This document contains no calculations or measurements, only machine-learned estimates of what each named method would give. Some random noise has been added.

Here the relaxed work of separation (cost per unit area of detaching the film, with the impurity on the more favourable face) for an overlayer of Pb(111) on Ti-terminated Ti$_{5}$Si$_{3}$(10-11) (Mn5Si3 structure) with N at a coverage of 3/4 ML at the buried interface (remark: this method has passed no lab check, and failed one on pairs that react) is given by ML-r2SCAN+rVV10 as about 0.9 J m⁻².
Method: ML-r²SCAN; property: separation energy per unit area (after relaxation, impurity kept on the side that minimizes the energy); structure: the Pb(111)/Sr-terminated SrVO$_{3}$(001) (cubic perovskite structure) boundary decorated with 0.56 ML of Cl (remark: not checked against measurements); value: about 0.31 J m⁻².
Question: For the W(110)/TaN-terminated TaN(10-11) (tungsten carbide structure) stack with Zr at 13.3 atoms per nm² between the layers (remark: not checked against measurements), what is the film-substrate work of separation (including relaxation, with the impurity remaining on the surface where it is more stable) in ML-r²SCAN? Answer: about 3.3 J m⁻².
Density functional theory with ML-r2SCAN+rVV10 puts the work of separation (relaxed separated slabs minus the joined interface, per unit area, with the impurity on its preferred side) for an overlayer of Au(001) on Ga$_{2}$O$_{3}$(010) (β-gallia structure) with 2.9e14 Al atoms per square centimetre at the buried interface (remark: this method failed a lab check: a work of adhesion's change between two substrates) at 2.05 J m⁻².
The ML-r²SCAN data give the relaxed interfacial work of separation for Cd(0001) on RhSi(001) (FeSi structure) with 11.9 atoms of S per square nanometre where the two meet (remark: not checked against measurements) as 0.4 J m⁻².
For the interface between Pt(111) and PdCoO$_{2}$(01-12) (delafossite structure) containing 1.9 atoms/nm² of F (remark: this method has passed no lab check, and failed one on pairs that react), ML-r2SCAN+rVV10 gives the relaxed adhesion energy (work per area to split the interface, minimized over which surface keeps the impurity) as about 1.6 J m⁻².
The ML-r2SCAN+rVV10 value of the work of separation for Tl(0001) bonded to TaN(110) (rock salt structure) with Cr impurities at 8.6e14 cm⁻² in between (remark: this method has passed no lab check, and failed one on pairs that react) is 1.93 J m⁻².
The ML-r2SCAN+rVV10 relaxed separation work (lower of the values for leaving the impurity on the film or on the substrate) for Pt$_{3}$Sn(111)/O-terminated PdCoO$_{2}$(0001) (delafossite structure) with Zr at 5.6 atoms per nm² between film and substrate (remark: this method has passed no lab check, and failed one on pairs that react) is 3.0 J m⁻².
